Estimates, from a fitted model

For each compound: ML-estimated bandgap [eV]; ML-estimated bulk modulus [gigapascals]; ML-estimated heat conductivity [W m⁻¹ K⁻¹]
CaMgGe2O6: 5.4 107 5.4
Zn₆In₁₀S₂₁: 2.9 55 2.97
RbIn₇S₁₁ (Cmce): 2.2 49.9 1.53
Mg₂Ge₀.₉P₀.₁Se₄: 2.1 45.8 1.41
Bi₂TeSe₁.₈S₀.₂ (R3̄m): 0.29 41.9 0.72
ReS4Cl6: 1.8 10.8 1.68
Ta0.06Nb0.94AgSe2O7: 3.1 43.3 1.49
Al1.69Fe0.31O3: 3.5 224 9.2
SrLi2SnSe4: 2.2 32.4 1.42
Sc₂O₂.₅₅Se₀.₄₅ (Ia3̄): 3.7 160 6.7
YZnSbO: 1.1 76 2.41
Os₀.₈₅S₂Ir₀.₁₅: 1.6 191 12.6
GeC: 2.6 198 536
KNd₂TaO₆: 4.6 103 1.67
Ca₁.₉₇Sr₀.₀₃CuO₂Cl₂: 2.1 62 3.92
CdAg₂GeSe₄: 1.4 49.5 0.55